ML estimates for materials that may not exist (not first-principles results)

With ML-r2SCAN+rVV10, we obtain for a-Sr36.4Ti15.6O9.1N38.9 (remark: a learned potential made the glass) an energy of formation of -1.7 eV per atom. Calculations on amorphous Ta-doped SrO (6 cation % Ta) with ML-r2SCAN+rVV10 (remark: a learned potential made the glass) yield an energy of formation of -2.9 eV per atom. With ML-r2SCAN+rVV10, we obtain for a-Si38.1Ca4.7O9.7N47.5 (remark: a learned potential made the glass) an energy of formation of -1.4 eV per atom. With ML-r2SCAN+rVV10, we obtain for amorphous In63Al26Ga8Sn3 oxide (remark: a learned potential made the glass) an energy of formation of -2.2 eV per atom. Calculations on a-Ta-Nb-La-O (cation ratio Ta:Nb:La = 57:26:17) with ML-r2SCAN+rVV10 (remark: a learned potential made the glass) yield an energy of formation of -3.1 eV per atom. Calculations on amorphous cobalt-barium-boron-nitrogen (66 at.% Co, 12 at.% Ba, 13 at.% B and 9 at.% N) with ML-r2SCAN (remark: a learned potential made the glass) yield an energy of formation of 0.0 eV per atom. With ML-r2SCAN+rVV10, we obtain for amorphous Si-doped WO3 (5 cation % Si) (remark: a learned potential made the glass) an energy of formation of -2.2 eV per atom. With ML-r2SCAN+rVV10, we obtain for amorphous In59Sn26Mg9Ti6 oxide (remark: a learned potential made the glass) an energy of formation of -2.0 eV per atom. Calculations on amorphous Ge33In19Te48 with ML-r2SCAN+rVV10 (remark: a learned potential made the glass) yield an energy of formation of -0.1 eV per atom. With ML-r2SCAN+rVV10, we obtain for a-La-P-Mg-O (cation ratio La:P:Mg = 56:30:14) (remark: a learned potential made the glass) an energy of formation of -3.4 eV per atom. Calculations on amorphous B64Co36 oxide with ML-r2SCAN+rVV10 (remark: a learned potential made the glass) yield an energy of formation of -2.2 eV per atom. Calculations on a-Mg-Al-O (cation ratio Mg:Al = 72:28) with ML-r2SCAN+rVV10 (remark: a learned potential made the glass) yield an energy of formation of -3.0 eV per atom. Calculations on amorphous Sr49Nb22Zr18Si11 oxide with ML-r2SCAN+rVV10 (remark: a learned potential made the glass) yield an energy of formation of -3.3 eV per atom. With ML-r2SCAN, we obtain for iron-nickel-phosphorus amorphous alloy (53 at.% Fe, 10 at.% Ni and 37 at.% P) (remark: a learned potential made the glass) an energy of formation of -0.2 eV per atom. Calculations on zirconium-carbon amorphous alloy (73 at.% Zr and 27 at.% C, 2.414 g/cc) with ML-r2SCAN+rVV10 (remark: a learned potential made the glass) yield an energy of formation of -0.2 eV per atom. Calculations on amorphous germanium-antimony-selenium (12 at.% Ge, 32 at.% Sb and 56 at.% Se) with ML-r2SCAN+rVV10 (remark: a learned potential made the glass) yield an energy of formation of -0.2 eV per atom.